# ML estimates for materials that may not exist

| Crystal | Space group | System | Theory | Remark | Result |
|---|---|---|---|---|---|
| a-Zr0.43Mg0.35Ti0.22O1.65 | - | - | ML-r2SCAN+rVV10 | a learned potential made the glass | Young modulus 131 GPa |
| amorphous SiO2/HfO2 stack with an oxide layer whose cations are 75% terbium and 25% vanadium | - | - | ML-DFT (r2SCAN) | a learned potential made the glass; this method failed a lab check; the HfO2 is largely crystalline | Vth change -0.314 V |
| amorphous B62Si38 at 2.179 g/cm³ | - | - | ML-r2SCAN+rVV10 | a learned potential made the glass | Young modulus 160 GPa |
| triclinic La5Ac11O24 | No. 1 | - | ML-DFT (r2SCAN) | without LO-TO splitting | highest phonon wavenumber at q = 0 (without LO–TO splitting) 526 cm^-1 |
| ZnS | P63mc | Fe on Zn's site | ML-r2SCAN with HSE06 band edges | further charges may be stable | donor level (+1/0) above E_v 0.98 eV |
| orthorhombic Zr3Mn4Si4 | No. 71 | (010) slab | ML-DFT (r2SCAN) | - | work function 3.96 eV |
| cubic MgZnHg2Te4 | No. 215 | paired Hg-on-Mg and Mg-on-Hg antisites, charge: 0 | ML-r2SCAN+rVV10 | - | formation energy of a close antisite pair -0.03 eV |
| monoclinic BaSrSiS4 | No. 11 | Al_Si | ML-r2SCAN+rVV10 with HSE06 band edges | further charges may be stable | acceptor level (0/-1) above E_v 0.90 eV |
| triclinic Pm3AuO6 | No. 2 | - | ML-r2SCAN+rVV10 | - | ΔE_f -2.98 eV/atom |
| Rb3TaH8 | C2/c | temperature: 300 | ML-DFT (r2SCAN) | - | isotopically pure average lattice thermal conductivity at 300 K (r2SCAN, BTE) 1.37 W/(m·K) |
| orthorhombic Sr6RuO7 | No. 46 | at 300 K | ML-DFT (r2SCAN) | - | lattice contribution to thermal conductivity in the isotopically pure limit 3.7 W/(m·K) |
| monolayer antimonene on CoSi2(111) | - | - | ML-r2SCAN+rVV10 with HSE06 band edges | this method failed a lab check | n-type SBH 1.02 eV |
| monoclinic CaZn2Cl6·6H2O | No. 12 | - | ML-r2SCAN+rVV10 | - | m_h* 4.7 m0 |
| orthorhombic Sr2AgSb | No. 38 | - | ML-r2SCAN+rVV10 | - | estimated energy gap 0.00 eV |
| monoclinic (H3O)2SnF6 | No. 15 | - | ML-r2SCAN+rVV10 | without LO-TO splitting | highest phonon wavenumber at q = 0 (without LO–TO splitting) 3436 cm^-1 |
| cuprite-type Cu2O(111)/CoAl(110) interface | - | - | ML-r2SCAN+rVV10 with HSE06 band edges | - | n-type SBH 0.95 eV |
| monolayer ZrS3 contacted by Bi(0001) | - | - | ML-r2SCAN+rVV10 | - | rigid work of separation 0.31 J/m² |
| tetragonal NiGaAl4 | No. 141 | (100) slab | ML-DFT (r2SCAN) | - | work function 4.48 eV |
| CoGa on GaAs(110) | - | - | ML-DFT (r2SCAN) | - | γ_int 0.99 J/m² |
| tetragonal BaLaCo2O6 | No. 123 | paired Ba-on-La and La-on-Ba antisites, charge: 0 | ML-r2SCAN+U | - | formation energy of a close antisite pair 0.39 eV |
| chromium in platinum at 650 K | - | - | ML-DFT (r2SCAN) | - | ΔG_seg (bulk → GB) 0.07 eV |
| monoclinic CaTa5C6 | No. 12 | - | ML-DFT (r2SCAN) | - | electrical resistivity at 300 K 48 μΩ-cm |
| hexagonal YGaC3 | No. 191 | - | ML-DFT (PBEsol) | - | electrical resistivity at 300 K 18.6 μΩ-cm |
| Fm-3m Pd(111) on Cc Ag2SiSe3(010), fit 2 | - | - | ML-r2SCAN+rVV10 with HSE06 band edges | this method failed a lab check | n-type SBH 0.66 eV |
| P2/c Lu2WO6(001) on P63/mmc GaSe(0001) | - | - | ML-r2SCAN+rVV10 with HSE06 band edges | - | valence band offset (Lu2WO6 relative to GaSe) -2.16 eV |
| monoclinic Sc4ZnGe3Pd24 | No. 6 | (10-1) slab | ML-RPBE | - | adsorption energy of CH3 calculated with the RPBE functional 0.65 eV |
| rhombohedral Ca3NiO4 | No. 167 | (10-11) slab, from the bulk band edges | ML-r2SCAN+U | - | IP 4.36 eV |
| rhombohedral Sn4P | No. 166 | - | ML-DFT (r2SCAN) | - | electrical resistivity at 300 K 21.5 μΩ-cm |
| Ag3ScI6 | P31m | - | ML-DFT (r2SCAN) | - | K_0 13.7 GPa |
| monoclinic CdFePuO6 | No. 15 | - | ML-r2SCAN+U | - | ΔE_f -1.91 eV/atom |
| a-Si0.8Ge0.2 | - | - | ML-r2SCAN+rVV10 | a learned potential made the glass | energy of formation from the elements 0.20 eV/atom |
| La2HfNb2GeO12 | P-31c | neutral Nb vacancy, Nb-rich | ML-DFT (r2SCAN) | - | E_f 15.08 eV |